Machine-learning estimates, not calculations

With ML-predicted r2SCAN+rVV10, we obtain for Im-3m W(100) on I-42d ZnSnSb2(100) (remark: this method failed a lab check: work of separation) a W$_{sep}$ of 2.66 J m-2.

With ML-predicted r2SCAN+rVV10, we obtain for the Ir$_{2}$P(110)/As$_{2}$Te$_{3}$(201) interface (remark: this method failed a lab check: work of separation) a W$_{sep}$ of 1.57 J m-2.

With ML-predicted r2SCAN+rVV10, we obtain for Ag(001) on PtSi(011) (MnP structure) (remark: this method has passed no lab check, and failed one on pairs that react) a W$_{sep}$ of 2.17 J m-2.

With ML-predicted r2SCAN+rVV10, we obtain for the ZrH$_{2}$(112)/LaRh(010) interface a W$_{sep}$ of 1.89 J m-2.

Calculations on the ZrSiSe(001)/In$_{2}$Ge$_{2}$O$_{7}$(010) interface with ML-predicted r2SCAN+rVV10 (remark: this method failed a lab check: work of separation) yield a W$_{sep}$ of 0.51 J m-2.

With ML-predicted r2SCAN+rVV10, we obtain for the body-centered cubic W(100)/HoTl(110) interface a W$_{sep}$ of 3.69 J m-2.

Calculations on the Cs$_{2}$S$_{3}$(010)/SrBi$_{2}$Ta$_{2}$O$_{9}$(100) interface with ML-predicted r2SCAN+rVV10 yield a W$_{sep}$ of 0.52 J m-2.

With ML-predicted r2SCAN+rVV10, we obtain for the YF$_{3}$(101)/ThO$_{2}$(111) interface a W$_{sep}$ of 1.07 J m-2.

With ML-predicted r2SCAN+rVV10, we obtain for the NiBr$_{2}$(0001)/cubic GeTe(111) interface a W$_{sep}$ of 0.24 J m-2.

With ML-predicted r2SCAN+rVV10, we obtain for the Fe$_{4}$N(110)/Ti$_{6}$Ge$_{5}$(010) interface a W$_{sep}$ of 3.89 J m-2.

With ML-predicted r2SCAN+rVV10, we obtain for Pt(001) on top of TiO2-terminated BaTiO$_{3}$(001) (remark: this method failed a lab check: a work of adhesion's change between two substrates) a W$_{sep}$ of 1.49 J m-2.

With ML-predicted r2SCAN+rVV10, we obtain for the Ta$_{5}$Si$_{3}$(110)/GeSe(100) interface (remark: this method failed a lab check: work of separation) a W$_{sep}$ of 2.54 J m-2.